Rough figures, taken from calculations and perturbed at random.

Property: upper bound on the migration barrier (in all three dimensions); system: Zr migration by the interstitial mechanism in Al2O3 (C2/m, θ-phase, charge +2); approximate DFT-r2SCAN value: 2.45 eV.
The shift of the band offsets (Si0.75Ge0.25 less Si) obtained with approximate DFT-r2SCAN for a substitutional C impurity (Ge or Si site) at the Si0.75Ge0.25-on-Si(110) interface (0.6·10¹⁴ at./cm²) (remark: the alloy is an ordered stand-in) is 0.00 eV.
The approximate DFT-r2SCAN result for the shift of the band offsets (AlN less GaN) of Sc replacing Al or Ga at the interface of AlN grown on GaN(0001) (0.71·10¹⁴ at./cm²) is 0.0 eV.
The value we adopt for the approximate dielectric-dependent hybrid + spin-orbit coupling electron barrier from the first layer into the second of the interface of SrTi0.25Ge0.75O3 with La0.5Y0.5ScO3 on SrTiO3(001) (remark: this method failed a lab check: barrier for electrons) is 1.78 eV.
Approximate r²SCAN+rVV10 predicts the unrelaxed work of separation for monolayer arsenene on TaC(100) to be about 0.71 J/m².
Result for Fe replacing Al or Ga at the interface of Al0.25Ga0.75N grown on GaN(0001) (2.85·10¹⁴ at./cm²), approximate DFT-r2SCAN level, shift of the band offsets (Al0.25Ga0.75N less GaN): 0.0 eV.
The approximate DFT-HSE06 value of the binding energy (positive if they attract) (between neutral defects) for Mg on Zn's site next to interstitial Li in wurtzite ZnO (P63mc) is -0.16 eV.
Checked the approximate r²SCAN+rVV10 with HSE06 band edges electron barrier from the lower sheet into the upper for a bilayer with In2Se3-tet on top of GeSe and got -0.7 eV.
In the approximate DFT-r2SCAN description of a Tl3Zn/a-SiO2 stack (remark: a learned potential made the glass), the unrelaxed work of separation is about 0.3 J/m².
The short answer is that the approximate DFT-r2SCAN binding energy (positive if they attract) (B_Ge(-1) + Sn_Ge(0) → B_Ge–Sn_Ge(-1)) for a Sn_{Ge}-B_{Ge} pair in zinc-blende SiGe (ordered alloy structure) (remark: B_Ge–Sn_Ge(-1) can rearrange into a lower defect; Sn_Ge(0) can rearrange into a lower defect) is about 0.18 eV.
Based on approximate DFT-r2SCAN, the migration barrier (in all three dimensions) for diffusion of the Sc_{Y}-V_{Y} complex in bixbyite yttrium oxide (-3 charge state) is estimated at 2.3 eV.
For the Cu Σ19(331) GB with S_Cu at the tight site, we find the approximate LDA (Quantum ESPRESSO, on a learned potential's structure, mesh ang: 32) segregation energy per defect to be -0.60 eV.
